Approximate values from a learned model for real and hypothetical materials:

KCdI3 in Cmcm
functional: ML-r2SCAN + spin-orbit coupling
energy separation of the spin-split valence bands: 0.0 meV

Mn3Sn12Al in #123
functional: ML-r2SCAN
lowest free-carrier plasma energy: 3.9 eV

KBiHgCl6 in #149
functional: ML-r2SCAN+rVV10 shifted to the HSE06 gap
predicted onset–gap separation (E_onset − E_gap): 0.19 eV

Li2Ni4O5 in P63mc
functional: ML-r2SCAN+U
Young's modulus: 223 GPa

BiSiO in #129
functional: ML-r2SCAN
absorption cross section per unit volume of a small sphere in water from 700 to 1350 nm: 3.3 μm²/μm³

TmMoO4Br in P-1
functional: ML-r2SCAN + spin-orbit coupling
spin splitting ΔCB: 0 meV

amorphous In78B14Ga8 oxide
functional: ML-r2SCAN with HSE06's shift
remark: a learned potential made the glass; this method failed a lab check
refractive index at 633 nm: 2.04

Cs3B3Te2O10 in #167
functional: ML-r2SCAN
elastic tensor component C12: 22 GPa

PtVN5 in Cmcm
functional: ML-r2SCAN+rVV10
interband part of Im ε(ω) at a photon energy of 1.25 eV: 15

CaPt5As2 in #71
functional: ML-r2SCAN
reflectance at 450 nm: 46 %

Sc4CoPt2 in #166
functional: ML-r2SCAN
interband part of Im ε(ω) at a photon energy of 1.5 eV: 22

CeY3Se6 in #11
functional: ML-r2SCAN
predicted direct gap Eg^dir: 0.4 eV